Approximate values: calculated results with some random noise added.

Evaluating the upper-bound estimate of the three-dimensional migration energy barrier for Bᵢ diffusion in rhombohedral YOF (charge state +3) (remark: In r2SCAN a form with the displaced host atom further from the guest, or the host further rearranged, lies up to 0.2 eV below the lowest compact form; In r2SCAN the search met a form with two or more host atoms on other elements' sites, 1.2 eV under the path's top) with approximate DFT (r2SCAN) gives 3.7 eV.
Modelling a CdS₀.₃₁₂₅Se₀.₆₂₅Te₀.₀₆₂₅/ZnTe heterostructure, pseudomorphic on GaSb(001) with approximate HSE06 with spin–orbit coupling, one finds that the VBO (CdS₀.₃₁₂₅Se₀.₆₂₅Te₀.₀₆₂₅ − ZnTe) is about -0.75 eV.
Based on approximate hybrid DFT (HSE06), the metastable trap depth E_c − E_t (0/-) for a pair made of a substitutional boron impurity at the silicon site and interstitial hydrogen in zircon-type HfSiO₄ is estimated at 0.78 eV.
Next is a pair made of a substitutional fluorine impurity at the carbon site and a substitutional vanadium impurity at the silicon site in 4H-SiC, where approximate hybrid DFT (HSE06) puts the trap level E_t − E_v (2+/0) at about 1.5 eV.
Note that the approximate DFT (r2SCAN) segregation energy from bulk Si for Te in place of Si at the interface of GaP on Si(001) (1.69×10¹⁴ per cm²) is -0.22 eV.
Using approximate dielectric-dependent hybrid with spin–orbit coupling, we find that the VBO (PbTiO₃ − Ba₀.₅Pb₀.₅Sn₀.₂₅Ti₀.₇₅O₃) for PbTiO3/Ba0.5Pb0.5Sn0.25Ti0.75O3 on PbTiO3(001) is about 0.2 eV.
This section concerns Zrᵢ diffusion in zinc-blende AlAs (charge state +1, unpaired electrons: 3) (remark: If the spin changes on the way, to 1 unpaired electrons, the barrier in r2SCAN could be as low as 1.82 eV), whose energy barrier for three-dimensional migration in approximate DFT (r2SCAN) is about 1.9 eV.
Approximate r2SCAN with HSE06 band edges predicts the Schottky barrier Φ_p for Ta₂Si/Si(100), with Pt segregation (remark: this method failed its lab check) to be about 0.98 eV.
